# Approximate values from a learned model for known or invented materials (not simulated directly)

We ran ML-r2SCAN+rVV10 with HSE06 band edges on the Ga (010)/MgWO4 (−111) interface and found that its electron barrier is 0.65 eV. We ran ML-r2SCAN0 on monoclinic Ca2K3SbSe6 (C2/m, monoclinic) and found that its static dielectric constant is 11.1. We ran ML-r2SCAN+rVV10 on Cs3Na2Cl5 (Immm) and found that its hole mass is 3.6 m_e. We ran ML-r²SCAN on amorphous Co64Zr9Hf9Si18 (at.%) (remark: a learned potential made the glass) and found that its formation energy is -0.23 eV/atom.